ML-r²SCAN gives an amorphous SiO2/HfO2 stack with a layer of gallium oxide at a cation areal density of 10.9×10¹⁴ cm⁻² (remark: a learned potential made the glass; this method failed a lab check; the HfO2 is largely crystalline) a shift in threshold voltage of 0.134 V.

ML-r²SCAN predicts that the SrCu4Ag8 (102) surface (I4/mmm, no. 139) has a surface energy per unit area of 1.01 J/m2.

ML-r2SCAN with HSE06 band edges gives N on O's site in SrVO2(SeO3)F (Pbca) (remark: further charges may be stable) a (-1/0) level relative to the valence band maximum of 2.24 eV.

ML-r2SCAN+rVV10 with HSE06 band edges gives the W(110) [Im-3m]/cubic BaZrO3(100) interface, lattice match 3 (remark: this method failed a lab check) a Schottky barrier Φ_n of 1.25 eV.

ML-r²SCAN gives K3Hf19Al3Sn3O47 (R-3m, no. 166) a conduction-band effective mass of 1.93 m_0.

ML-r2SCAN with HSE06 band edges predicts that a missing S atom (VS) in aktashite (Cu6Hg3As4S12) (in the growth regime where the defect forms most readily) (remark: further charges may be stable) has a formation energy with the Fermi level at midgap of 0.89 eV.

ML-r2SCAN+D3 predicts that a-As76Sb14Si10 (remark: a learned potential made the glass) has a formation energy per atom (ΔE_f) of -0.02 eV atom⁻¹.

ML-HSE06 predicts that the (011) surface of MnAgO4 (Cmcm) (from the bulk band edges) has an ionization energy of 7.76 eV.

ML-HSE06 + SOC predicts that the interface of Al0.625In0.375P with ZnSe0.875S0.125, coherently strained to (001)-oriented GaAs (remark: this method failed a lab check) has a valence band offset ΔE_v (positive if lower in ZnS0.125Se0.875) of 0.20 eV.

ML-r²SCAN gives NaBa2Ca2GeS4 (P-4, no. 81) an incompressibility of 40.9 GPa.

ML-r²SCAN gives a-Bi0.52Pb0.27Ba0.21O1.26 (remark: a learned potential made the glass) a static relative permittivity of 17.5.

ML-HSE06 predicts that substitutional vanadium on the In site in Ba3InSe4Br (I4/mcm, no. 140) (remark: further charges may be stable) has a (0/+1) level relative to the valence band maximum of 1.05 eV.

ML-HSE06 gives substitutional N on the S site (NS) in ordered Sr0.5Ca0.5S (P4/nmm, no. 129) (remark: further charges may be stable) a (-1/0) level relative to the valence band maximum of 1.67 eV.

ML-r2SCAN+rVV10 predicts that 1L BiOI/Sn(101) has a work of separation without relaxation of 0.27 J/m2.

ML-PBEsol predicts that Ca6Zr3C2N3 (P4/m, no. 83) has a shear modulus of 40.2 GPa.

ML-r²SCAN predicts that a Be4B contact on GaN(000-1) has a specific interfacial energy of -0.20 J/m2.

ML-HSE06 gives Tb2ZnCoAs2O2 (Pm, no. 6) a ΔE_f of -1.91 eV atom⁻¹.

ML-r2SCAN+rVV10 gives 1L PdSe2/Td-WTe2 a work of separation without relaxation of 0.28 J/m2.

ML-HSE06 + SOC predicts that Al0.6875Ga0.3125Sb/AlAs0.5625Sb0.4375 on In0.375Al0.625As(110) (remark: this method failed a lab check) has a valence band offset ΔE_v (positive if lower in AlAs0.5625Sb0.4375) of 0.75 eV.

ML-PBEsol predicts that ZrBC2 (P63/mmc) has an estimated band-gap energy of 0.00 eV.

ML-r2SCAN+rVV10 predicts that CsRbSiSe2S (C2/m, no. 12) (temperature: 300) has an isotropic average of the lattice thermal conductivity tensor at 300 K without isotopic disorder (phonon Boltzmann equation, r2SCAN meta-GGA) of 0.46 W/(m·K).

ML-r²SCAN gives CaCuAl4 (Pmma, no. 51) an ω_p of 4.26 eV.

an ML model of a dielectric-dependent hybrid + SOC predicts that SrHf0.25Ge0.75O3/SrHf0.25Sn0.75O3 on Ba0.5Pb0.5ZrO3(001) (remark: this method failed a lab check) has a valence band offset ΔE_v (positive if lower in SrHf0.25Sn0.75O3) of 0.73 eV.

an ML model of a dielectric-dependent hybrid + SOC predicts that the interface of KSb0.5Ta0.5O3 with SrTiO3, coherently strained to (001)-oriented BaZrO3 (remark: this method failed a lab check) has a conduction band offset ΔE_c (positive if lower in KTa0.5Sb0.5O3) of -0.53 eV.

ML-HSE06 gives substitutional Mg on the In site (MgIn) in Ba2BiInSe5 (Cmc21, no. 36) (remark: further charges may be stable) a (-1/0) level relative to the valence band maximum of 0.07 eV.

ML-r2SCAN+rVV10 predicts that the CuSe2Br (10-1) surface (P21/c, no. 14) has an ionization energy of 5.41 eV.

ML-r2SCAN+rVV10 gives KC6OF5·2H2O (C2/c, no. 15) an effective mass of holes of 6.8 m_0.

ML-r2SCAN+rVV10 with HSE06 band edges predicts that substitutional Li on the Hg site (LiHg) in HgCd2Te3 (Cmc21, no. 36) (remark: further charges may be stable) has a (-1/0) level relative to the valence band maximum of 0.02 eV.

ML-r2SCAN+rVV10 predicts that the Ni(111)/V2C(110) interface (remark: this method failed a lab check) has a W_sep of 4.38 J/m2.

ML-r2SCAN with HSE06 band edges predicts that a Cu2Sb contact on GaP(001) (remark: this method failed a lab check) has a Schottky barrier Φ_n of 1.30 eV.

ML-r²SCAN gives a-Si0.8Al0.18La0.02O1.9 (remark: a learned potential made the glass) a formation energy per atom (ΔE_f) of -2.96 eV atom⁻¹.

ML-r²SCAN predicts that AlTiTaO6 (P21212, no. 18) has a conduction-band effective mass of 3.4 m_0.